Estimates for ideal, clean interfaces

NbB$_{2}$ (11$\bar{2}$0) on a GdScO$_{3}$ (100) substrate was studied in surrogate r2SCAN+rVV10 (remark: this method failed a lab check: work of separation), where its work of separation W$_{sep}$ equals 1.73 J m⁻².
Within surrogate r2SCAN+rVV10, HfRu (110) on a Sr$_{2}$Ru$_{3}$O$_{10}$ (10$\bar{1}$) substrate is found to have a work of separation W$_{sep}$ of 4.76 J m⁻².
Within surrogate r2SCAN+rVV10, TaC (100) on a NbAs$_{2}$ (001) substrate is found to have a work of separation W$_{sep}$ of 2.79 J m⁻².
Pt$_{2}$Ge$_{3}$ (001) on a KHoS$_{2}$ (0001) substrate was studied in surrogate r2SCAN+rVV10 (remark: this method failed a lab check: work of separation), where its work of separation W$_{sep}$ equals 0.33 J m⁻².
Co$_{2}$B (110) on a Ta$_{3}$AlC$_{2}$ (0001) substrate was studied in surrogate r2SCAN+rVV10, where its work of separation W$_{sep}$ equals 5.37 J m⁻².
Within surrogate r2SCAN+rVV10, Pnma CoB(001) on F-43m SiC(111)B (remark: this method failed a lab check: work of separation) is found to have a work of separation W$_{sep}$ of 4.55 J m⁻².
Ta$_{2}$Ni (110) on a BAs (110) substrate was studied in surrogate r2SCAN+rVV10 (remark: this method failed a lab check: work of separation), where its work of separation W$_{sep}$ equals 3.66 J m⁻².
Within surrogate r2SCAN+rVV10, a CuPd (110)/Y$_{2}$SiO$_{5}$ ($\bar{1}$11) stack (remark: this method failed a lab check: a work of adhesion's change between two substrates) is found to have a work of separation W$_{sep}$ of 1.12 J m⁻².
NdOCl (001) on a Sr$_{2}$TiO$_{4}$ (001) substrate was studied in surrogate r2SCAN+rVV10, where its work of separation W$_{sep}$ equals 0.51 J m⁻².
Within surrogate r2SCAN+rVV10, Ni(111) on Nb-ended NbB2(0001) (aluminium diboride structure) (remark: this method has passed no lab check, and failed one on pairs that react) is found to have a work of separation W$_{sep}$ of 5.31 J m⁻².
Li (110) on a RbO (001) substrate was studied in surrogate r2SCAN+rVV10 (remark: this method failed a lab check: work of separation), where its work of separation W$_{sep}$ equals 0.15 J m⁻².
Within surrogate r2SCAN+rVV10, Gd$_{3}$GaO$_{6}$ (110) on a SiS$_{2}$ (010) substrate is found to have a work of separation W$_{sep}$ of 0.29 J m⁻².
PdSb$_{2}$ (110) on a CuAlS$_{2}$ (110) substrate was studied in surrogate r2SCAN+rVV10 (remark: this method failed a lab check: work of separation), where its work of separation W$_{sep}$ equals 0.95 J m⁻².
P41212 Ti5Si4(001) on I4/mmm VNi3(001) was studied in surrogate r2SCAN+rVV10, where its work of separation W$_{sep}$ equals 4.41 J m⁻².
Within surrogate r2SCAN+rVV10, NbGa$_{3}$ (112) on a HfSe$_{3}$ (101) substrate (remark: this method failed a lab check: work of separation) is found to have a work of separation W$_{sep}$ of 1.09 J m⁻².
P63/mmc Nd(0001) on F-43m SiC(100) was studied in surrogate r2SCAN+rVV10 (remark: this method failed a lab check: work of separation), where its work of separation W$_{sep}$ equals 4.17 J m⁻².